Estimates, from a fitted model

Columns: ML-estimated fundamental gap [eV]; ML-estimated bulk modulus [GPa]; ML-estimated thermal conductivity [W/m·K]; ML-estimated average atomic volume [Å³ per atom]; ML-estimated shear modulus μ [GPa]
Cmcm CsYZnTe2.4O0.6: 1.98 25.5 0.87 31.3 15.4
BaY2MnO5: 2.60 123 2.08 14.24 64
Rb3Lu3Se10Os2: 0.84 32.4 1.45 27.5 16.2
Al2Cd5GeSe12Si: 2.31 41.2 0.94 25.7 18.6
VSiTe3: 0.39 36.5 1.43 26.9 18.8
I-42d LiHo2CuSe4: 1.81 56 1.30 22.6 27.4
Os0.25Fe0.75As2: 0.29 138 8.5 15.65 115
BaCd2GaP3: 1.12 51 1.44 24.1 30.6
Sn0.39Ge0.61Se: 0.96 36.2 0.91 24.6 17.4
CdSnBi0.04P1.96: 1.07 64 6.0 25.3 30.1
R-3m Pd0.3Co0.7Cl2: 2.49 23.4 2.80 21.7 11.0
CsNb3S2O12: 3.45 47.2 1.86 15.25 31.2
La2Zn2GeO7: 4.25 122 2.08 13.71 48.1
Li2ZnSiS4: 3.96 51 3.76 19.34 22.1
BaTiV2O8: 2.48 61 2.29 14.86 35.4
CoCu2Au2O6: 1.59 103 4.18 12.01 36.1